Machine-learning estimates, not calculations

Crystal  Method  Remark  Interface separation energy [J/m^2]
Nb5Te4(100) [I4/m] on a Sr2GeSe4(010) [Ama2] substrate  surrogate r2SCAN+rVV10  this method failed a lab check: work of separation  0.6